Properties predicted by machine learning for materials that may not exist (not simulated directly)

At the ML-r²SCAN level, the (110) surface plane of BAs4Se8 (#216) shows a work function of 5.1 eV.

According to an ML model of the study of a defect (r2SCAN+rVV10, against HSE06's band edges), Cu incorporated on the Hg sublattice (CuHg) in HgS (#154) (remark: further charges may be stable) has a defect formation energy for a midgap Fermi level, minimized over the allowed atomic chemical potentials of 0.6 eV.

According to ML-r2SCAN+rVV10, the (101) surface plane of Ga3Fe(NO2)4(NO3)16 (#2) has a specific surface energy of 0.2 J m⁻².

At the ML-r²SCAN level, the (110) surface plane of Sc4MnZn3 (#123) shows a specific surface energy of 1.4 J m⁻².

At the ML-r²SCAN level, Ca3SrS4 (P4bm) (at 300 K) shows a κ_L (isotopically pure) of 10 W/mK.

According to ML-r2SCAN with HSE06 band edges, Ag incorporated on the Ge sublattice (AgGe) in Ga2GeO5 (#63) (under the most favorable growth conditions for the defect) (remark: further charges may be stable) has a formation energy with the Fermi level at midgap of 3.4 eV.

According to ML-r2SCAN with HSE06 band edges, N incorporated on the O sublattice (NO) in Ba2LaSbO6 (#148) (under the most favorable growth conditions for the defect) (remark: further charges may be stable) has a formation energy with the Fermi level at midgap of 2.4 eV.

According to ML-r²SCAN, Sm6Rh5Zn (Immm) has a G-modulus of 28 GPa.